# Neural-network predictions for possibly hypothetical materials (not simulated directly)

[ML-r2SCAN+rVV10] orthorhombic In3Sn2Bi4 [#66]: cohesive energy of the solid = 2.75 eV/atom